{"compound": "BaCr3PRu3O14", "space_group": "P-1, No. 2", "method": "ML-r2SCAN+U", "effective mass of a hole (m*h) [m0]": 5}
{"compound": "lithium praseodymium sulfide (LiPrS2)", "space_group": "R-3m, No. 166", "method": "ML-r²SCAN", "effective mass of a hole (m*h) [m0]": 1.1}
{"compound": "SnGe2Si", "space_group": "I-42d, No. 122", "method": "ML-r²SCAN", "effective mass of a hole (m*h) [m0]": 0.23}
{"compound": "rubidium lithium mercury oxide (RbLiHgO2)", "space_group": "I4mm, No. 107", "method": "ML-r²SCAN", "effective mass of a hole (m*h) [m0]": 2.7}
{"compound": "cesium potassium yttrium fluoride (CsK2YF6)", "space_group": "C2/m, No. 12", "method": "ML-r²SCAN", "effective mass of a hole (m*h) [m0]": 13}
{"compound": "Sr8Mg3Fe11Mo3O34", "space_group": "P2_1/c, No. 14", "method": "ML-r2SCAN+U", "effective mass of a hole (m*h) [m0]": 5}
{"compound": "Cs-Hf-Bi compound Cs2HfBi2", "space_group": "Ibam, No. 72", "method": "ML-r2SCAN+rVV10", "effective mass of a hole (m*h) [m0]": 0.4}
{"compound": "silver palladium selenide (AgPd2Se3)", "space_group": "P-3m1, No. 164", "method": "ML-r²SCAN", "effective mass of a hole (m*h) [m0]": 0.6}